Approximate values from a learned model for real and hypothetical materials:

amorphous Al57Zn25Mg18 oxide / ML-DFT (r2SCAN) (remark: a learned potential made the glass) / static dielectric constant 9
Ca8Zn9Fe3Si7 [#69], (111) facet / an ML model of the study of adsorption in HSE06+D4 (starting from r²SCAN's structures) / adsorption energy of Cl by HSE06+D4 -2.5 eV
Y7Cu16WO32 [#1] / ML-r²SCAN+U / formation energy -1.9 eV/atom
BaY2MgO5 [#71] / ML-r²SCAN+rVV10 / shear modulus 81 GPa